Values estimated by a neural network for known or invented materials:

ML-r2SCAN predicts that a neutral C vacancy in Zr4VC3 (P63/mmc) (C-rich) has a formation energy of 2.11 eV.

ML-r2SCAN predicts that CuZn4Sr3P16O48 (P1) has a formation energy of -2.37 eV/atom.

ML-r2SCAN+rVV10 predicts that the (001) C2H8I2N4S2 surface (#15) has a surface energy of 0.18 J/m2.

ML-r2SCAN+rVV10 predicts that a-Hf0.65Lu0.35O1.22N0.41 (remark: a learned potential made the glass) has a formation energy of -3.22 eV/atom.

ML-r2SCAN gives the (101) In4Fe8Ge3Pt9 surface (#6) an adsorption energy of COOH by r2SCAN of -1.26 eV.

ML-r2SCAN+rVV10 gives the GaCoTe homobilayer (remark: this method failed a lab check) a work of separation of 0.395 J/m².

ML-r2SCAN predicts that ordered CsNa0.5Li0.5EuSbO5 (#4) (at 300 K) has an isotopically pure lattice thermal conductivity of 1.71 W/(m K).

ML-r2SCAN gives Bi2Mo3O12 (#15) (remark: without LO-TO splitting) a highest zone-center phonon frequency of 934 cm-1.

ML-r2SCAN+rVV10 predicts that a-In2O3-HfO2-WO3-GeO2 (molar ratio 63.9:18:9.8:8.2) (remark: a learned potential made the glass) has a formation energy of -2.06 eV/atom.

ML-r2SCAN predicts that a Nb3Pt/a-HfSiO4 gate stack, with 7 interfacial O atoms per nm² (remark: a learned potential made the glass) has a unrelaxed work of separation of 1.77 J/m².

ML-r2SCAN+rVV10 with HSE06 band edges gives K(110) on top of Ta2O5(111) (B-type pentoxide type) an electron barrier of 0.35 eV.

ML-r2SCAN predicts that Hf30W70 metallic glass (remark: a learned potential made the glass) has a density of 16.33 g/cm³.

ML-r2SCAN predicts that Co78B13P9 metallic glass (remark: a learned potential made the glass; the modulus is about 15% above a fully relaxed glass's) has a Young's modulus of 168 GPa.

ML-r2SCAN gives Be5Au/BP(001) an interface energy of 1.21 J/m².

ML-r2SCAN predicts that amorphous SiO2/HfO2 with a mixed-oxide dipole layer (50% Tm, 50% Y) (remark: a learned potential made the glass; this method failed a lab check; the HfO2 is largely crystalline) has a threshold shift of -0.318 V.

ML-r2SCAN+U gives CuCd2(PO4)2 (P21/c) a bulk modulus of 87 GPa.

ML-r2SCAN+rVV10 predicts that a-Si0.69Zr0.31O1.22N0.52 (remark: a learned potential made the glass) has a formation energy of -2.51 eV/atom.

ML-r2SCAN gives Al alloyed with F (T = 400 K) a free energy of segregation to grain boundaries of -0.79 eV.

ML-r2SCAN+rVV10 with HSE06 band edges predicts that Au(001) on top of AlN(10−10) (wurtzite type) has an electron barrier of 3.43 eV.

ML-r2SCAN predicts that a crystalline Ti3AlMo4/a-Al2O3 gate stack, with 2 interfacial O atoms per nm² (remark: a learned potential made the glass) has a unrelaxed work of separation of 2.59 J/m².

ML-HSE06 gives P on S's site in MnS2 (C2/c) (remark: further charges may be stable) a transition level above valence band (0/-1) of 0.45 eV.

ML-r2SCAN gives the (001) surface of Ra6Pd2Te (C2/m) a surface energy of 0.23 J/m2.

ML-r2SCAN gives Pd6Hg2Sb (Cmmm) a predicted band gap of 0.00 eV.

ML-HSE06 gives Na3Zn(FO3)(As2O7)·3H2O (P21/m) a predicted band gap of 5.65 eV.